Estimated by a model fitted to DFT

Calculations on N_Si with a neighbouring V_Si in the 0 charge state in 3C-SiC with estimated r2SCAN yield a migration energy of 6.18 eV.

Calculations on Na at a site normally held by B with the B vacancy as its nearest neighbour in h-BN with surrogate HSE06 (remark: shallow levels aren't counted) yield a -2/-3 charge-state transition energy above the VBM of 4.64 eV.